crystal; space group; theory; HCOO adsorption energy (r2SCAN) [eV]
Sr8In2Ge (13-1) surface; C2/m; ML-r²SCAN; -3.9